Surrogate-model predictions

Fm-3m Al(100) deposited on Pm-3m Sr3SnO(110) / estimated r2SCAN+rVV10 / ideal work of separation 1 J m⁻²
P21/m TaSe3(001) deposited on Pm-3m CoGa(110) / estimated r2SCAN+rVV10 / ideal work of separation 1.13 J m⁻²
Pt(111)/ZrSiO4(100) (zircon type) interface / estimated r2SCAN+rVV10 (remark: this method failed a lab check: a work of adhesion's change between two substrates) / ideal work of separation 0.99 J m⁻²
Fm-3m Pb(100) deposited on R-3m RbLuO2(0001) / estimated r2SCAN+rVV10 (remark: this method failed a lab check: work of separation) / ideal work of separation 0.37 J m⁻²
Pm-3m KZnF3(100) deposited on P21/c LaTaO4(001) / estimated r2SCAN+rVV10 / ideal work of separation 1.19 J m⁻²
Fm-3m ThN(111) deposited on P6/mmm YGa2(0001) / estimated r2SCAN+rVV10 / ideal work of separation 2.93 J m⁻²
Im-3m Na(110) deposited on Pnnm FeAs2(101) / estimated r2SCAN+rVV10 (remark: this method failed a lab check: work of separation) / ideal work of separation 1.31 J m⁻²
Fm-3m Al(110) on I-42m V3S(110) / estimated r2SCAN+rVV10 / ideal work of separation 2.42 J m⁻²
Pm-3m FeNi3(110) on P63/m Ti3Se4(10-10) / estimated r2SCAN+rVV10 / ideal work of separation 2.63 J m⁻²
Fd-3m LaMg2(100) deposited on P-3m1 CaMg2Sb2(10-11) / estimated r2SCAN+rVV10 (remark: this method failed a lab check: work of separation) / ideal work of separation 0.99 J m⁻²
I4/mmm TiAl3(001) on Pnma ThS2(100) / estimated r2SCAN+rVV10 (remark: this method failed a lab check: work of separation) / ideal work of separation 1.62 J m⁻²
Fm-3m LiI(100) deposited on Fm-3m CsH(100) / estimated r2SCAN+rVV10 / ideal work of separation 0.33 J m⁻²